Estimated by a model fitted to DFT

orthorhombic La2TiO5 (001) on rhombohedral NaInSe2 (01-12) | ML-estimated r²SCAN+rVV10 | interface separation energy 0.63 J/m^2
orthorhombic Pd3Te2 (110) on orthorhombic CuTe (001) | ML-estimated r²SCAN+rVV10 | interface separation energy 0.55 J/m^2
Pnma Ru4Si3(001) on R-3c PrAlO3(01-12) | ML-estimated r²SCAN+rVV10 (remark: this method failed a lab check: work of separation) | interface separation energy 1.68 J/m^2
Fd-3m YRh2(110) on Fm-3m Al(100) | ML-estimated r²SCAN+rVV10 | interface separation energy 4.08 J/m^2
fcc Cu (100) on tetragonal TaMoN (001) | ML-estimated r²SCAN+rVV10 | interface separation energy 2.13 J/m^2
P-3m1 Ag2BaS2(0001) on P-3m1 Pr2O3(0001) | ML-estimated r²SCAN+rVV10 | interface separation energy 0.79 J/m^2
hexagonal LaGa2 (10-12) on chalcopyrite MgGeAs2 (001) | ML-estimated r²SCAN+rVV10 (remark: this method failed a lab check: work of separation) | interface separation energy 2.06 J/m^2
C49 ZrSi2 (021) on hexagonal MoP (10-10) | ML-estimated r²SCAN+rVV10 | interface separation energy 2.17 J/m^2
monoclinic TaTe2 (20-1) on cubic ZrC (100) | ML-estimated r²SCAN+rVV10 | interface separation energy 0.77 J/m^2
orthorhombic ZnSiN2 (120) on monoclinic BiVO4 (110) | ML-estimated r²SCAN+rVV10 | interface separation energy 1.59 J/m^2
B2 NdHg (110) on antifluorite Na2Te (110) | ML-estimated r²SCAN+rVV10 (remark: this method failed a lab check: work of separation) | interface separation energy 0.89 J/m^2
cubic BaMoO3 (100) on trigonal CaI2 (0001) | ML-estimated r²SCAN+rVV10 (remark: this method failed a lab check: work of separation) | interface separation energy 0.48 J/m^2